Machine-learning estimates, not calculations

[ML-predicted HSE06] monoclinic HfO2, Y-on-Hf substitution as a nearest neighbour of S substituting for O: binding energy associated with S_O(+2) + Y_Hf(-1) → S_O–Y_Hf(+1) = 0.74 eV